MgBeZnCdS4 (P21/c), (010) facet
functional: ML-r²SCAN+rVV10
surface formation energy: 0.6 J m-2

AgBi2InSe4 (Cm), (20-1) facet
functional: ML-r²SCAN+rVV10
surface formation energy: 0.4 J m-2

SrNi4Si6 (I-42m), (100) facet
functional: ML-r²SCAN
surface formation energy: 1.0 J m-2

FrRh5S8 (C2/m), (001) facet
functional: ML-r²SCAN
surface formation energy: 0.4 J m-2

Fe7Mn2 (P-3m1), (10-16) facet
functional: ML-r²SCAN
surface formation energy: 2.3 J m-2

Pd2HfO5 (Pm), (201) facet
functional: ML-r²SCAN
surface formation energy: 1.1 J m-2

Sc2Os5B4 (Pbam), (211) facet
functional: ML-GGA-PBEsol
surface formation energy: 2.9 J m-2

RhZnGa2 (Pmma), (001) facet
functional: ML-r²SCAN
surface formation energy: 1.0 J m-2